Estimates, from a fitted model

# ML-estimated longitudinal wave velocity [km/sec]; ML-estimated bulk modulus K [gigapascals]; ML-estimated shear modulus [GPa]
CaCoC₂O₆ 6.8, 100, 46.0
Hf3AlCN 5.7, 192, 126
Mg₉In₄As₇P₃ 4.72, 53, 28.0
Sr₂CdSbP 3.92, 42.3, 25.0
Nb3NiSe6 4.36, 79, 44.7
BaSb 3.25, 31.4, 16.9
LiGdGe₂O₆ 5.5, 103, 48.0
TiCoSb0.5As0.5 6.0, 147, 83
La2NiN2 5.1, 114, 52
Mn₀.₁₂Fe₁.₈₈SiO₄ 6.9, 143, 52
Gd₂Fe₅Pt 4.21, 114, 51
YNi0.93Rh0.07S 5.5, 104, 49.4
Sm2.32Si2Mg0.68 5.2, 72, 51
Sm₆Eu₃Sb₈Pt₁₄ 3.60, 118, 36.5
Ba2Sb2Cd 3.23, 33.9, 18.7
AuNaO2 3.76, 67, 32.6
Br₂Eu 2.92, 28.8, 12.5
Zr3AlCN (P63/mmc) 7.3, 168, 113